# Learned estimates of DFT results for real and hypothetical materials (not first-principles results)

1. melt-quenched amorphous Ta15.1Zr9B8O67.8: ML-r2SCAN+rVV10 (remark: a learned potential made the glass) volumetric mass density 6.01 g/cm3
2. Hf6MnFe5 (Immm): ML-DFT-r2SCAN modulus of rigidity 93 GPa
3. Ti3Cu4 on ZnO(0001): ML-r2SCAN with HSE06 band edges (remark: this method failed a lab check) n-type Schottky barrier -0.68 eV
4. interface of GaAs0.75P0.0625Sb0.1875 with Al0.75Ga0.25As0.4375Sb0.5625 on GaAs(001): ML-HSE06 with spin–orbit coupling (remark: this method failed a lab check) conduction band step from GaAs0.75P0.0625Sb0.1875 to Al0.75Ga0.25As0.4375Sb0.5625 0.08 eV
5. Co2Si-structured Ni2Si(101) with a Ca(111) overlayer: ML-r2SCAN+rVV10 (remark: this method failed a lab check) interfacial cleavage energy 2.56 J m⁻²
6. melt-quenched amorphous Lu13.6Si12.6W7O66.7: ML-r2SCAN+rVV10 (remark: a learned potential made the glass) Young's modulus (Y) 69 GPa
7. melt-quenched amorphous SiN0.316 (density 2.448 g/cm³): ML-r2SCAN+rVV10 (remark: a learned potential made the glass) formation energy relative to the pure elements -0.23 eV/atom
8. Be3SO2 (Cc), temperature: 300: ML-r2SCAN+rVV10 isotope-pure κph at room temperature, averaged over directions (BTE, r2SCAN) 84 W m⁻¹ K⁻¹
9. Pt2MgGa (Fm-3m): ML-DFT-r2SCAN modulus of rigidity 29.2 GPa
10. Ti3SiC2/α-Ga2O3(0001) Schottky contact: ML-DFT-r2SCAN energy per unit interface area -3.91 J m⁻²
11. InGaSb4Te6 (Cm): ML-HSE06+D3 heat of formation -0.14 eV/atom
12. stack with a mixed oxide of germanium (75%) and molybdenum (25%) between amorphous SiO2 and amorphous HfO2: ML-DFT-r2SCAN (remark: a learned potential made the glass; this method failed a lab check; the HfO2 is largely crystalline) Vth change -0.145 V
13. amorphous WO3-Al2O3-ZrO2-GeO2 (18 mol% ZrO2, 12.4 mol% Al2O3 and 10.1 mol% GeO2, balance WO3): ML-DFT-r2SCAN (remark: a learned potential made the glass) dielectric constant κ (static) 9.4
14. Ir3Si(001) [I4/mcm]/InSe(0001) [P63/mmc] interface: ML-r2SCAN+rVV10 with HSE06 band edges (remark: this method failed a lab check) n-type Schottky barrier 0.23 eV
15. Ru3TcGe4 (R-3m): ML-DFT-r2SCAN electron-phonon resistivity at 300 K 10.7 μΩ cm
16. 1L-PdSe2/In(101) interface: ML-r2SCAN+rVV10 work per unit area to rigidly separate the interface 0.63 J m⁻²